Neural-network predictions for possibly hypothetical materials.

Calculations on Al11ZnLaO19 (space group P6_3mc) with ML-r2SCAN yield a hole mass of 3 m_e. Calculations on Cr4ScCuS8 (space group F-43m) with ML-r2SCAN yield a hole mass of 4 m_e. With ML-r2SCAN+rVV10, we obtain for AgGaBr2Cl2 (space group P1) a hole mass of 4 m_e. With ML-r2SCAN+rVV10, we obtain for K2SrThSe4 (space group P2/m) a hole mass of 1.3 m_e. With ML-r2SCAN+rVV10, we obtain for ordered CsI0.25Cl0.75 (space group Cmmm) a hole mass of 4 m_e. Calculations on ZrAs2O7 (space group P21/c) with ML-r2SCAN yield a hole mass of 12 m_e. Calculations on Co5In3O12 (space group Ia-3d) with ML-r2SCAN yield a hole mass of 8 m_e. With ML-r2SCAN, we obtain for Pu2CdLiO8 (space group Cmmm) a hole mass of 3.2 m_e. With ML-r2SCAN+rVV10, we obtain for ammonium metaarsenite (NH4AsO2) (space group P2_1/c) a hole mass of 2.7 m_e. With ML-r2SCAN, we obtain for TaRhBa2O6 (space group Fm-3m) a hole mass of 2.7 m_e. Calculations on Sn8PtSr7O24 (space group R3) with ML-r2SCAN yield a hole mass of 7 m_e. Calculations on Si8C8H3 (space group P-1) with ML-r2SCAN yield a hole mass of 1.5 m_e.